ML-r2SCAN gives Ca1 Cu1 Mg3 O17 Si6 (Ama2, no. 40) an electron effective mass along c of 20.9 m_0.

ML-r2SCAN gives F4 Fr1 I1 (I4/mcm, no. 140) an electron effective mass along c of 0.89 m_0.

ML-r2SCAN predicts that Nb2Co2InAg (I-42d) has an electron effective mass along c of 1.19 m_0.

ML-r2SCAN gives N4 Si2 Ti1 (P21/m, no. 11) an electron effective mass along c of 3.9 m_0.